Estimated by a model fitted to DFT

diamond cubic Si, Si vacancy paired with one Ni atom in an interstitial position at nearest-neighbour distance / ML-HSE06 / binding energy, neutral complex from neutral partners: 1.33 eV
rutile GeO2, Sn_Ge-Co_i complex / estimated HSE06 / binding energy (positive if they attract) (Sn_Ge(0) + Co_i(+3) → Sn_Ge–Co_i(+3)): -0.02 eV
zinc-blende CdTe, complex of N at an interstitial site and one Ta atom in place of a host Cd atom at nearest-neighbour separation / ML-estimated HSE06 / reaction energy gain for Ta_Cd(+1) + N_i(0) → Ta_Cd–N_i(+1): 0.39 eV
4H-SiC [P63mc], nearest-neighbor pair of interstitial Na and substitutional Mg on the Si sublattice / ML-predicted HSE06 / binding energy (positive if they attract) (Mg_Si(-1) + Na_i(+1) → Mg_Si–Na_i(0)): 0.93 eV
α-quartz SiO2, Li in place of one Si atom next to a N atom occupying an O site / estimated HSE06 / binding energy (positive if they attract) (Li_Si(-3) + N_O(-1) → Li_Si–N_O(-4)): -2.56 eV
HfSiO4 [I41/amd], complex of substitutional Cl on the O site and the Ti-on-Hf substitution at nearest-neighbour separation / ML-HSE06 / complex binding energy, Cl_O(+1) + Ti_Hf(0) → Cl_O–Ti_Hf(+1): 0.54 eV
wurtzite GaN [P63mc], N vacancy next to an extra, interstitial Li atom / ML-HSE06 / pair binding energy (v_N(0) + Li_i(+1) → v_N–Li_i(+1)): 0.51 eV
monoclinic Ga2O3, Mo on Ga's site next to interstitial Li / ML-HSE06 / complex binding energy for total charge +1: 0.08 eV
cubic GaP, nearest-neighbor pair of a vacant P site and Be in place of one Ga atom / ML-HSE06 / binding energy associated with Be_Ga(-1) + v_P(+1) → Be_Ga–v_P(0): 0.83 eV
baddeleyite-type HfO2, complex of a B_Hf substitution and an extra, interstitial oxygen atom / surrogate HSE06 / neutral complex dissociation energy: 1.45 eV
rock-salt MgO, substitutional Nb on the Mg sublattice beside a La_Mg substitution / surrogate HSE06 / binding energy when E_F lies at the valence band's top: -1.17 eV
zinc-blende GaSb, single As atom replacing Ga with a single S atom replacing Sb as its nearest neighbour / ML-estimated HSE06 / fixed-charge binding energy (q = -1): 0.86 eV
2H-MoS2, 1NN complex of the Si_S substitutional defect with H at an interstitial site / ML-estimated HSE06 / binding energy (positive if they attract) (Si_S(0) + H_i(+1) → Si_S–H_i(+1)): 0.8 eV
wurtzite ZnO [P63mc], Ge_Zn-Ni_i complex / ML-HSE06 / pair binding energy (Ge_Zn(+2) + Ni_i(+1) → Ge_Zn–Ni_i(+3)): -1.11 eV
α-Al2O3, interstitial Cl next to interstitial N / ML-HSE06 / binding energy (positive if they attract) (Cl_i(0) + N_i(0) → Cl_i–N_i(0)): 1.53 eV
zinc-blende ZnS, Nb on Zn's site next to interstitial H / estimated HSE06 / binding energy (positive if they attract) (between neutral defects): 2 eV
In0.5Ga0.5As, with In and Ga in alternate (001) planes (the real alloy is mostly random), lanthanum on the gallium site paired with an extra, interstitial iron atom / surrogate HSE06 / charge-neutral pair binding energy: 0.15 eV
2H-WSe2 [P63/mmc], Ta on W's site next to interstitial O / surrogate HSE06 / binding energy at E_F = mid-gap: 0.22 eV
bulk hexagonal BN, Sn_B-H_i complex / ML-estimated HSE06 / binding energy in the neutral charge state: 4.19 eV
cubic Sc2O3 [Ia-3], nearest-neighbour configuration of a single C atom replacing O and the V_Sc defect / ML-HSE06 / binding energy associated with C_O(0) + v_Sc(-3) → C_O–v_Sc(-3): 0.83 eV
CaF2 [Fm-3m], Ge on Ca's site next to interstitial Cu / estimated HSE06 / binding energy (positive if they attract) (Ge_Ca(-2) + Cu_i(0) → Ge_Ca–Cu_i(-2)): 2.11 eV
monoclinic ZrO2, 1NN complex of a vacancy on the O sublattice with Sb on the Zr sublattice / surrogate HSE06 / pair binding energy (Sb_Zr(+1) + v_O(+2) → Sb_Zr–v_O(+3)): -0.11 eV
rhombohedral LaAlO3 [R-3c], As on the O site next to Si substituting for Al / surrogate HSE06 / binding energy (positive if they attract) (As_O(-1) + Si_Al(+1) → As_O–Si_Al(0)): 0.54 eV
HfZrO4 [Pc], nearest-neighbor pair of substitutional indium on the hafnium sublattice and silver on the hafnium site, an ordered alloy / ML-predicted HSE06 / complex binding energy for total charge -3: -0.1 eV
zinc-blende InP [F-43m], complex of an As_In substitution and substitutional Si on the P sublattice / estimated HSE06 / binding energy (positive if they attract) (As_In(+2) + Si_P(-1) → As_In–Si_P(+1)): 1.21 eV
germanium, Te on Ge's site next to interstitial Be / surrogate HSE06 / complex binding energy with E_F at the conduction band's bottom: 0.56 eV
bixbyite Y2O3, complex of a B_Y substitution and Ti at an Y site / ML-estimated HSE06 / pair binding energy at total charge +1: 0.65 eV
bixbyite In2O3, V_In-O_i pair / ML-predicted HSE06 / energy lowering upon pairing, v_In(0) + O_i(0) → v_In–O_i(0): 1.52 eV
w-AlN, complex of B substituting for Al and a Ga_N substitution / ML-estimated HSE06 / complex binding energy, B_Al(0) + Ga_N(0) → B_Al–Ga_N(0): 1.61 eV
β-Si3N4 [P63/m], missing Si atom beside Hf in place of one Si atom / surrogate HSE06 / binding energy in the neutral charge state: 1.34 eV
hexagonal La2O3, F on O's site next to I on O's site / ML-HSE06 / binding energy for F_O(+1) + I_O(-1) → F_O–I_O(0): 0.67 eV
Cu2O [Pn-3m], B at a Cu site paired with N replacing an O atom / ML-predicted HSE06 / binding energy of the +1 complex: 1.99 eV